- NpSc2PdO8 (No. 12): ML-r²SCAN splitting between the lowest and second-lowest conduction bands 0.36 eV
- Lu2Cu2O2SeS (P4mm): ML-r²SCAN splitting between the lowest and second-lowest conduction bands 0.84 eV